# ML estimates for possibly hypothetical materials

With ML-HSE06 + spin-orbit coupling, we obtain for Zn0.5625Cd0.4375Se/In0.3125Al0.25Ga0.4375As0.1875P0.8125 on GaAs(001) (remark: this method failed a lab check) a CBO (second layer − the first layer) of 0.62 eV.
With ML-HSE06, we obtain for La$_2$Na$_2$O$_2$TeSe (P4mm) a predicted E$_g$ of 3.04 eV.
Calculations on SrSnO$_3$/YGaO$_3$ (substrate: NaTaO$_3$(001)) with an ML model of a dielectric-dependent hybrid + spin-orbit coupling (remark: this method failed a lab check) yield a CBO (second layer − the first layer) of 1.88 eV.
With ML-r²SCAN+rVV10, we obtain for WO2F2 (R3c) (remark: without LO-TO splitting) a maximum zone-center phonon frequency (no LO-TO splitting) of 1045 cm⁻¹.
Calculations on the (101) facet of Mg$_2$NH (Pnma) with ML-r2SCAN yield an E$_{surf}$ of 0.92 J/m2.
With an ML model of a dielectric-dependent hybrid + spin-orbit coupling, we obtain for LaScO$_3$/La$_{0.5}$Y$_{0.5}$ScO$_3$ (substrate: SrZr$_{0.25}$Ti$_{0.75}$O$_3$(001)) (remark: this method failed a lab check) a CBO (second layer − the first layer) of 0.09 eV.
With ML-r2SCAN, we obtain for MgPtOs (P4/nmm) a ΔE$_f$ of -0.31 eV atom⁻¹.
Calculations on the B self-interstitial in Rb$_3$BAs$_2$ (C2/c) (at the allowed chemical potentials that minimize its formation energy) with ML-r²SCAN+rVV10 with HSE06 band edges (remark: further charges may be stable) yield a formation energy (E$_F$ = E$_g$/2) of 2.86 eV.